Properties predicted by machine learning for possibly hypothetical materials

ML-r²SCAN+rVV10 with HSE06 band edges run on Fd-3m ZrMo2(100) on Pa-3 MgTe2(100) (remark: this method failed a lab check) finished: n-type Schottky barrier = 0.81 eV